Estimated by a model fitted to DFT

We ran ML-estimated r2SCAN+rVV10 on I4/mmm NbPd3(001) on I-42d CuGaS2(110) (remark: this method failed a lab check: work of separation) and found that its ideal work of separation (W_sep) is 2.27 J/m2.
When P6222 CrSi2(10-10) on Fm-3m CsH(110) is calculated with ML-estimated r2SCAN+rVV10, the ideal work of separation (W_sep) is 1.48 J/m2.